Learned estimates of DFT results for materials that may not exist (not first-principles results):

At the ML model of a dielectric-dependent hybrid+SOC level, the interface of NaTaO3 with SrHfO3, strained to SrTiO3 (001) (remark: this method failed a lab check) shows a hole barrier from NaTaO3 into SrHfO3 of 0.08 eV.

At the ML model of a dielectric-dependent hybrid+SOC level, the interface of AgTa0.75Nb0.25O3 with KTa0.25Nb0.75O3, strained to LaInO3 (001) (remark: this method failed a lab check) shows a hole barrier from AgTa0.75Nb0.25O3 into KTa0.25Nb0.75O3 of 0.33 eV.

At the ML model of a dielectric-dependent hybrid+SOC level, PbHfO3/NaSbO3 on CaTiO3(001) (remark: this method failed a lab check) shows a hole barrier from PbHfO3 into NaSbO3 of 2.01 eV.

According to an ML model of a dielectric-dependent hybrid+SOC, LaScO3/SrHf0.25Sn0.75O3 on LaScO3(001) (remark: this method failed a lab check) has a hole barrier from LaScO3 into SrHf0.25Sn0.75O3 of 0.60 eV.

According to an ML model of a dielectric-dependent hybrid+SOC, the interface of β-Al0.5In0.5GaO3 with β-(Al0.375Ga0.625)2O3, strained to β-Al1.25In0.25Ga0.5O3 (−201) (remark: this method failed a lab check) has a hole barrier from β-Al0.5In0.5GaO3 into β-Al0.75Ga1.25O3 of 0.56 eV.

According to an ML model of a dielectric-dependent hybrid+SOC, the interface of KNbO3 with BiScO3, strained to La0.5Bi0.5LuO3 (001) (remark: this method failed a lab check) has a hole barrier from KNbO3 into BiScO3 of -0.26 eV.

At the ML model of a dielectric-dependent hybrid+SOC level, the interface of Ca0.5Pb0.5Zr0.5Ge0.5O3 with Ca0.5Pb0.5SnO3, strained to LSAT (001) (remark: this method failed a lab check) shows a hole barrier from Ca0.5Pb0.5Zr0.5Ge0.5O3 into Ca0.5Pb0.5SnO3 of 0.23 eV.

At the ML model of a dielectric-dependent hybrid+SOC level, the interface of KTa0.75Nb0.25O3 with Ba0.5Pb0.5TiO3, strained to LaGaO3 (001) (remark: this method failed a lab check) shows a hole barrier from KTa0.75Nb0.25O3 into Ba0.5Pb0.5TiO3 of -1.22 eV.

At the ML model of a dielectric-dependent hybrid+SOC level, the interface of K0.5Ag0.5TaO3 with Ca0.5Pb0.5Sn0.25Ti0.75O3, strained to LSAT (001) (remark: this method failed a lab check) shows a hole barrier from K0.5Ag0.5TaO3 into Ca0.5Pb0.5Sn0.25Ti0.75O3 of -0.99 eV.

At the ML model of a dielectric-dependent hybrid+SOC level, the interface of Ba0.5Sr0.5Sn0.5Ge0.5O3 with NaSbO3, strained to SrTiO3 (001) (remark: this method failed a lab check) shows a hole barrier from Ba0.5Sr0.5Sn0.5Ge0.5O3 into NaSbO3 of 0.64 eV.

At the ML model of a dielectric-dependent hybrid+SOC level, the interface of YAl0.25In0.75O3 with Y0.5Bi0.5Al0.25Sc0.75O3, strained to KTa0.75Nb0.25O3 (001) (remark: this method failed a lab check) shows a hole barrier from YAl0.25In0.75O3 into Y0.5Bi0.5Al0.25Sc0.75O3 of -0.83 eV.

According to an ML model of a dielectric-dependent hybrid+SOC, PbZrO3/NaNb0.75Sb0.25O3 on KSbO3(001) (remark: this method failed a lab check) has a hole barrier from PbZrO3 into NaNb0.75Sb0.25O3 of 1.03 eV.

At the ML model of a dielectric-dependent hybrid+SOC level, the interface of KTa0.5Sb0.5O3 with CaHfO3, strained to SrTiO3 (001) (remark: this method failed a lab check) shows a hole barrier from KTa0.5Sb0.5O3 into CaHfO3 of -0.38 eV.

At the ML model of a dielectric-dependent hybrid+SOC level, the interface of β-(Al0.75Ga0.25)2O3 with β-(Al0.375Ga0.625)2O3, strained to β-Al1.25In0.5Ga0.25O3 (−201) (remark: this method failed a lab check) shows a hole barrier from β-Al1.5Ga0.5O3 into β-Al0.75Ga1.25O3 of -0.26 eV.

According to an ML model of a dielectric-dependent hybrid+SOC, the interface of KNbO3 with BaSnO3, strained to LaGaO3 (001) (remark: this method failed a lab check) has a hole barrier from KNbO3 into BaSnO3 of 0.46 eV.

According to an ML model of a dielectric-dependent hybrid+SOC, the interface of SrHf0.5Ti0.5O3 with PbSn0.5Ti0.5O3, strained to SrHf0.25Ge0.75O3 (001) (remark: this method failed a lab check) has a hole barrier from SrHf0.5Ti0.5O3 into PbSn0.5Ti0.5O3 of -1.08 eV.

At the ML model of a dielectric-dependent hybrid+SOC level, the interface of β-Al1.5In0.25Ga0.25O3 with β-Al1.25In0.25Ga0.5O3, strained to β-Al0.5In0.25Ga1.25O3 (001) (remark: this method failed a lab check) shows a hole barrier from β-Al1.5In0.25Ga0.25O3 into β-Al1.25In0.25Ga0.5O3 of -0.07 eV.

According to an ML model of a dielectric-dependent hybrid+SOC, the interface of β-Al0.25In0.25Ga1.5O3 with β-(Al0.25Ga0.75)2O3, strained to β-Al0.25Ga1.75O3 (010) (remark: this method failed a lab check) has a hole barrier from β-Al0.25In0.25Ga1.5O3 into β-Al0.5Ga1.5O3 of -0.04 eV.

At the ML model of a dielectric-dependent hybrid+SOC level, the interface of BiAl0.75Ga0.25O3 with BiAlO3, strained to YAlO3 (001) (remark: this method failed a lab check) shows a hole barrier from BiAl0.75Ga0.25O3 into BiAlO3 of 0.15 eV.

At the ML model of a dielectric-dependent hybrid+SOC level, SrHfO3/Sr0.5Ca0.5HfO3 on Ba0.5Ca0.5TiO3(001) (remark: this method failed a lab check) shows a hole barrier from SrHfO3 into Sr0.5Ca0.5HfO3 of 0.00 eV.

According to an ML model of a dielectric-dependent hybrid+SOC, the interface of BaHf0.25Ti0.75O3 with BaSnO3, strained to PbZrO3 (001) (remark: this method failed a lab check) has a hole barrier from BaHf0.25Ti0.75O3 into BaSnO3 of 0.62 eV.

According to an ML model of a dielectric-dependent hybrid+SOC, the interface of β-Al0.75In0.5Ga0.75O3 with β-(Al0.75In0.25)2O3, strained to β-Ga2O3 (001) (remark: this method failed a lab check) has a hole barrier from β-Al0.75In0.5Ga0.75O3 into β-Al1.5In0.5O3 of 0.37 eV.

According to an ML model of a dielectric-dependent hybrid+SOC, the interface of AgNbO3 with LaIn0.5Lu0.5O3, strained to Ba0.5Sr0.5HfO3 (001) (remark: this method failed a lab check) has a hole barrier from AgNbO3 into LaIn0.5Lu0.5O3 of 0.58 eV.

According to an ML model of a dielectric-dependent hybrid+SOC, the interface of Y0.5Bi0.5LuO3 with LaLuO3, strained to BaSnO3 (001) (remark: this method failed a lab check) has a hole barrier from Y0.5Bi0.5LuO3 into LaLuO3 of 0.64 eV.